These calculated values have been blurred a little, so none is exact.

Using approximate r²SCAN+rVV10, we find that the work of interfacial separation per unit area for Pt(111)/orthorhombic perovskite-type LaInO$_{3}$(100) (remark: this method failed a lab check: a work of adhesion's change between two substrates) is 1.4 J/m^2.
The approximate r²SCAN+rVV10 interface separation energy for Cmcm ScGe2(010) on Cmce P(010) (remark: this method failed a lab check: work of separation) is about 0.93 J/m^2.
Entry for Pmmn Ag3Sn(100) on C2/m Ni3Sn4(100): approximate r²SCAN+rVV10 interface separation energy = about 2.1 J/m^2.
We consider hexagonal AlN(11-20) covered by trigonal Si$_{3}$N$_{4}$(10-10), for which the approximate r²SCAN+rVV10 interface separation energy is about 2.41 J/m^2.
For tetragonal Cu$_{2}$CdGeSe$_{4}$(001) covered by cubic Co$_{2}$MnSi(110) (remark: this method failed a lab check: work of separation), we find the approximate r²SCAN+rVV10 interface separation energy to be about 1.16 J/m^2.
Result for monoclinic GdTaO$_{4}$(010) covered by cubic MgPd(110) (remark: this method failed a lab check: work of separation), approximate r²SCAN+rVV10 level, interface separation energy: about 0.51 J/m^2.
We report the approximate r²SCAN+rVV10 interface separation energy for tetragonal Ag$_{2}$BaGeS$_{4}$(100) covered by cubic AlAs(111)A as about 0.56 J/m^2.
[approximate r²SCAN+rVV10] The interface separation energy for P-6m2 WN(0001) on Fm-3m Co(111) is 5.72 J/m^2.
For Fm-3m VN(100) on P4/nmm LaOF(001) (remark: this method failed a lab check: work of separation), we find the approximate r²SCAN+rVV10 interface separation energy to be 1.54 J/m^2.
Q: What is the approximate r²SCAN+rVV10 interface separation energy for orthorhombic NiSi(111) covered by cubic TaC(100)? A: about 2.27 J/m^2.
Going by approximate r²SCAN+rVV10, the interface separation energy for monoclinic La$_{2}$SiO$_{5}$(100) covered by cubic Ca$_{2}$Ta$_{2}$O$_{7}$(100) should be 1.9 J/m^2.
The work of interfacial separation per unit area for Ca(001)/Al-terminated 211 MAX-type Ti$_{2}$AlN(0001), according to approximate r²SCAN+rVV10, is 1.18 J/m^2.
